Machine-learning estimates, not calculations

Calculations on the Fe_Al-Zn_Al pair in wurtzite AlN with ML-predicted HSE06 (remark: shallow levels aren't counted) yield a (-1/-2) level measured from the valence band maximum of 3.99 eV.

With ML-predicted HSE06, we obtain for a Mg atom occupying a Ga site paired with a Na_i interstitial in wurtzite GaN a binding energy evaluated at the valence band's top of 0.48 eV.

Calculations on Cl_int with charge +3 in bixbyite Y2O3 with estimated r2SCAN yield a rate-limiting migration barrier of 2.07 eV.

Calculations on the nearest-neighbour pair of Ta on the W sublattice and the Mg-on-W substitution in bulk 2H-WS2 with estimated HSE06 (remark: shallow levels aren't counted) yield a -2/-3 level relative to the VBM of 1.34 eV.

Calculations on a complex of Sc in place of one Si atom and a Zr_Si substitution in α-quartz SiO2 (P3221) with ML-estimated HSE06 (remark: shallow levels aren't counted) yield a position of the 0/-1 level above the VBM of 1.9 eV.

Calculations on C substituting for O as a nearest neighbour of Sn occupying one Zn site in wurtzite ZnO with estimated HSE06 yield a binding energy of the neutral pair of 2.46 eV.

Calculations on Hf on the Si sublattice in the first coordination shell of a single Ga atom replacing Si in 4H-SiC with ML-HSE06 yield a pair binding energy at total charge 0 of 0.05 eV.

With surrogate HSE06, we obtain for In on B's site next to N on B's site in h-BN (remark: shallow levels aren't counted) a 0/-1 ionization level above the VBM of 4.46 eV.

Calculations on a single Te atom replacing O next to Hf at a site normally held by Zr in m-ZrO2 with ML-estimated HSE06 yield a binding energy (positive if they attract) (Hf_Zr(0) + Te_O(+4) → Hf_Zr–Te_O(+4)) of 0.16 eV.

Calculations on iron substituting for aluminum next to niobium at an aluminum site in alpha-Al2O3 with ML-predicted HSE06 yield a binding energy associated with Fe_Al(-1) + Nb_Al(-1) → Fe_Al–Nb_Al(-2) of 0.49 eV.

Calculations on the +5 state of As atom at an interstitial site in garnet Y3Al5O12 with surrogate r2SCAN yield an activation energy for migration of 1.68 eV.

With ML-predicted HSE06, we obtain for F_int^+1 in zinc-blende ZnS an energy barrier for diffusion (excluding formation) of 1.67 eV.

With surrogate HSE06, we obtain for Ti on In's site next to interstitial C in bixbyite In2O3 a binding energy for E_F pinned at mid-gap of -0.76 eV.

With ML-predicted HSE06, we obtain for a C_i interstitial beside Si at a Hf site in baddeleyite-type HfO2 (remark: shallow levels aren't counted) a thermodynamic charge transition level (+4/+2) from the valence band of 2.6 eV.

Calculations on B on In's site next to Y on In's site in zinc-blende InP (F-43m) with surrogate HSE06 yield a complex binding energy, B_In(0) + Y_In(0) → B_In–Y_In(0) of 0.12 eV.

With surrogate HSE06, we obtain for the Be_Ti-Te_O pair in anatase TiO2 a binding energy (attraction positive) for Be_Ti(-2) + Te_O(+2) → Be_Ti–Te_O(0) of 2.01 eV.

With ML-predicted HSE06, we obtain for the F interstitial and C at a site normally held by La on neighbouring sites in hexagonal La2O3 (P-3m1) a fixed-charge binding energy (q = +2) of 0.86 eV.

Calculations on a Mn_i interstitial beside indium in place of one copper atom in cuprite (Cu2O) with surrogate HSE06 yield a binding energy evaluated at the valence band's top of -1.05 eV.

With ML-HSE06, we obtain for a nearest-neighbor pair of substitutional Sr on the Sn sublattice and Na substituting for Sn in litharge-type SnO a binding energy for E_F pinned at the conduction band's bottom of 0 eV.

With ML-estimated HSE06, we obtain for a nearest-neighbor pair of Nb replacing a Ga atom and a Hf_Ga substitution in zinc-blende GaAs a stabilization energy of the pair in Hf_Ga(+1) + Nb_Ga(0) → Hf_Ga–Nb_Ga(+1) of 0.17 eV.

With estimated HSE06, we obtain for zinc at a magnesium site paired with a missing oxygen atom in rock-salt MgO (remark: shallow levels aren't counted) a +1/0 transition level relative to the CBM (downward) of 3.09 eV.

Calculations on a complex of the C_i defect and one Mn atom in an interstitial position at nearest-neighbour separation in C (Fd-3m) with surrogate HSE06 yield a pair binding energy at total charge -1 of 5.69 eV.

Calculations on Y on Hf's site next to a vacancy of Hf in HfZrO4 (Pc) (an ordered alloy) with ML-estimated HSE06 (remark: shallow levels aren't counted) yield a location of ε(-2/-3) above the valence band edge of 1.92 eV.

With ML-estimated HSE06, we obtain for Sn on Ge's site next to interstitial C in Ge-I an equilibrium binding energy at the valence band's top of 0.22 eV.